Machine-learning estimates, not calculations

estimated HSE06 predicts that the Ca_Al-Sn_Al complex in wurtzite AlN has a binding energy in the neutral charge state of 4.2 eV.

estimated HSE06 predicts that a nearest-neighbor pair of Zn in place of one Hf atom and Ge substituting for Zr in HfZrO4 (Pc) (an ordered alloy) (remark: shallow levels aren't counted) has a location of ε(-2/-4) above the valence band edge of 4.45 eV.

ML-HSE06 predicts that a Li atom occupying a Hf site next to a missing O atom in polar orthorhombic HfO2 (Pca21) (remark: shallow levels aren't counted) has a -3/-5 level, VBM-referenced of 5.81 eV.

estimated HSE06 gives the Zn_Si-V_Si complex in 4H-SiC a stabilization energy of the pair in Zn_Si(+1) + v_Si(0) → Zn_Si–v_Si(+1) of 0.96 eV.